Machine-learning estimates, not calculations

- zinc monoxide (ZnO), Si-on-Zn substitution paired with an As-on-O substitution ($\mathrm{Si_{Zn}}$–$\mathrm{As_{O}}$): ML-predicted HSE06 hybrid DFT E$_{b}$ (($\mathrm{As_{O}}$-$\mathrm{Si_{Zn}}$)$^{+}$ formed from $\mathrm{As_{O}}^{-}$ + $\mathrm{Si_{Zn}}^{2+}$, positive = bound) 1.49 eV
- α-quartz silicon(IV) oxide, Na-on-Si substitution paired with a C-on-Si substitution ($\mathrm{Na_{Si}}$–$\mathrm{C_{Si}}$): ML-estimated HSE06 hybrid DFT E$_{b}$ (($\mathrm{C_{Si}}$-$\mathrm{Na_{Si}}$)$^{3-}$ formed from $\mathrm{C_{Si}}^{0}$ + $\mathrm{Na_{Si}}^{3-}$, positive = bound) 1.12 eV
- monoclinic zirconium oxide, La-on-Zr substitution paired with an In-on-Zr substitution ($\mathrm{La_{Zr}}$–$\mathrm{In_{Zr}}$): ML-predicted HSE06 hybrid DFT E$_{b}$ (($\mathrm{In_{Zr}}$-$\mathrm{La_{Zr}}$)$^{2-}$ formed from $\mathrm{In_{Zr}}^{-}$ + $\mathrm{La_{Zr}}^{-}$, positive = bound) -0.03 eV
- yttrium(III) fluoride (YF$_{3}$) [Pnma, #62], $\mathrm{V_{F}}$-mediated $\mathrm{As_{F}}$ diffusion, orthorhombic, 1+ charge state: ML-r2SCAN meta-GGA migration barrier 1.35 eV
- elemental silicon (Si), Co interstitial defect paired with a substitutional Au dopant ($\mathrm{Co_{i}}$–$\mathrm{Au_{Si}}$): surrogate HSE06 hybrid DFT (remark: shallow levels aren't counted) donor level (+/0) above E$_{v}$ 0.3 eV
- ZrSiO4 [I41/amd], Mg on Si's site next to Mn on Si's site: ML-predicted HSE06 hybrid DFT E$_{b}$ (($\mathrm{Mg_{Si}}$-$\mathrm{Mn_{Si}}$)$^{3+}$ formed from $\mathrm{Mg_{Si}}^{+}$ + $\mathrm{Mn_{Si}}^{2+}$, positive = bound) 0.12 eV
- antiferrodistortive strontium titanium oxide, Zr-on-Ti substitution paired with a Fe-on-Ti substitution ($\mathrm{Zr_{Ti}}$–$\mathrm{Fe_{Ti}}$): estimated HSE06 hybrid DFT E$_{b}$ (Fermi energy at mid-gap, positive = bound) -0.09 eV
- theta-aluminium oxide [C2/m, #12], Ni interstitial defect paired with a Ga-on-Al substitution ($\mathrm{Ni_{i}}$–$\mathrm{Ga_{Al}}$): estimated HSE06 hybrid DFT (remark: shallow levels aren't counted) double donor level (2+/+) above E$_{v}$ 2.17 eV
- cadmium(II) telluride (CdTe), $\mathrm{V_{Cd}}$-mediated $\mathrm{Si_{Cd}}$ diffusion, 2- charge state: ML-predicted r2SCAN meta-GGA migration barrier 1.68 eV
- cubic yttrium(III) oxide, Y monovacancy paired with a C-on-O substitution ($\mathrm{V_{Y}}$–$\mathrm{C_{O}}$): ML-estimated HSE06 hybrid DFT (remark: shallow levels aren't counted) transition level (5+/3+) below E$_{c}$ 4.1 eV
- 4H-SiC [P63mc], F on C's site next to Sc on C's site: estimated HSE06 hybrid DFT E$_{b}$ (($\mathrm{F_{C}}$-$\mathrm{Sc_{C}}$)$^{-}$ formed from $\mathrm{F_{C}}^{0}$ + $\mathrm{Sc_{C}}^{-}$, positive = bound) 1.94 eV
- cubic indium sesquioxide, Co interstitial defect paired with a Hf-on-In substitution ($\mathrm{Co_{i}}$–$\mathrm{Hf_{In}}$): estimated HSE06 hybrid DFT E$_{b}$ (neutral defects, positive = bound) -0.43 eV
- diamond (carbon), Cu interstitial defect paired with a substitutional Ge dopant ($\mathrm{Cu_{i}}$–$\mathrm{Ge_{C}}$): estimated HSE06 hybrid DFT (remark: shallow levels aren't counted) acceptor level (0/−) above E$_{v}$ 4.21 eV
- GaP [F-43m], Ca migration by the vacancy mechanism, zinc-blende, on Ga's site, paired with a vacancy of Ga, charge -4: ML-estimated r2SCAN meta-GGA migration barrier 2.23 eV
- HfO2 [P21/c], Si migration by the interstitial mechanism, monoclinic, charge -2: ML-predicted r2SCAN meta-GGA migration barrier 1.98 eV
- GeO2 [P3121], Mo migration by the interstitial mechanism, α-quartz, charge +2: estimated HSE06 hybrid DFT migration barrier 0.99 eV
- hafnium zirconate (HfZrO$_{4}$) [Pc, #7], Sc-on-Hf substitution paired with an In-on-Zr substitution ($\mathrm{Sc_{Hf}}$–$\mathrm{In_{Zr}}$), an ordered alloy: surrogate HSE06 hybrid DFT E$_{b}$ (($\mathrm{In_{Zr}}$-$\mathrm{Sc_{Hf}}$)$^{2+}$ formed from $\mathrm{In_{Zr}}^{+}$ + $\mathrm{Sc_{Hf}}^{+}$, positive = bound) 0.73 eV
- hexagonal lanthanum(III) oxide, La interstitial paired with a Ti-on-La substitution ($\mathrm{La_{i}}$–$\mathrm{Ti_{La}}$): ML-estimated HSE06 hybrid DFT (remark: shallow levels aren't counted) triple donor level (3+/2+) above E$_{v}$ 3.8 eV
- magnesium monoxide (MgO), interstitial B ($\mathrm{B_{i}}$) diffusion, 1+ charge state: ML-estimated HSE06 hybrid DFT migration barrier 2.07 eV
- Si2N2O [Cmc21], Fe on Si's site next to S on O's site: ML-predicted HSE06 hybrid DFT E$_{b}$ (neutral defects, positive = bound) 1.67 eV
- germanium (Ge), $\mathrm{V_{Ge}}$-mediated $\mathrm{H_{Ge}}$ diffusion, 1- charge state: estimated r2SCAN meta-GGA migration barrier 1.44 eV
- wurtzite GaN [P63mc], Nb on Ga's site next to interstitial Fe: ML-HSE06 hybrid DFT E$_{b}$ (($\mathrm{Nb_{Ga}}$-$\mathrm{Fe_{i}}$)$^{2+}$ formed from $\mathrm{Nb_{Ga}}^{+}$ + $\mathrm{Fe_{i}}^{+}$, positive = bound) 0.1 eV
- 2H-molybdenum(IV) sulfide [P6$_{3}$/mmc, #194], Mo monovacancy paired with a Mg-on-Mo substitution ($\mathrm{V_{Mo}}$–$\mathrm{Mg_{Mo}}$): ML-predicted HSE06 hybrid DFT E$_{b}$ (Fermi energy at the conduction band edge, positive = bound) -0.34 eV
- hexagonal boron nitride, K interstitial defect paired with a Mo-on-B substitution ($\mathrm{K_{i}}$–$\mathrm{Mo_{B}}$): ML-predicted HSE06 hybrid DFT (remark: shallow levels aren't counted) triple donor level (3+/2+) below E$_{c}$ 4.93 eV
- alpha-tin(II) oxide, vanadium interstitial defect paired with an In-on-Sn substitution: ML-HSE06 hybrid DFT E$_{b}$ (neutral defects, positive = bound) 1.3 eV
- hafnium(IV) silicate (HfSiO$_{4}$) [I4$_{1}$/amd, #141], Fe interstitial defect paired with a Lu-on-Hf substitution ($\mathrm{Fe_{i}}$–$\mathrm{Lu_{Hf}}$): surrogate HSE06 hybrid DFT E$_{b}$ (neutral defects, positive = bound) 4.52 eV
- β-Si3N4 [P63/m], C on Si's site next to Fe on Si's site: ML-estimated HSE06 hybrid DFT E$_{b}$ (($\mathrm{C_{Si}}$-$\mathrm{Fe_{Si}}$)$^{+}$ formed from $\mathrm{C_{Si}}^{+}$ + $\mathrm{Fe_{Si}}^{0}$, positive = bound) 0.75 eV
- scandium(III) oxide (Sc$_{2}$O$_{3}$) [Ia$\bar{3}$, #206], interstitial vanadium diffusion, bixbyite, 2+ charge state: surrogate HSE06 hybrid DFT migration barrier 2.18 eV
- cassiterite (tin(IV) oxide), Ta-on-Sn substitution paired with a Hf-on-Sn substitution ($\mathrm{Ta_{Sn}}$–$\mathrm{Hf_{Sn}}$): ML-estimated HSE06 hybrid DFT E$_{b}$ (($\mathrm{Hf_{Sn}}$-$\mathrm{Ta_{Sn}}$)$^{+}$ formed from $\mathrm{Hf_{Sn}}^{0}$ + $\mathrm{Ta_{Sn}}^{+}$, positive = bound) 0.16 eV
- monoclinic gallia, F interstitial defect paired with a Sr-on-Ga substitution ($\mathrm{F_{i}}$–$\mathrm{Sr_{Ga}}$): ML-estimated HSE06 hybrid DFT E$_{b}$ (neutral defects, positive = bound) 1.19 eV
- aluminium nitride (AlN), Ni interstitial defect paired with a Cd-on-Al substitution ($\mathrm{Ni_{i}}$–$\mathrm{Cd_{Al}}$): surrogate HSE06 hybrid DFT (remark: shallow levels aren't counted) donor level (+/0) above E$_{v}$ 1.81 eV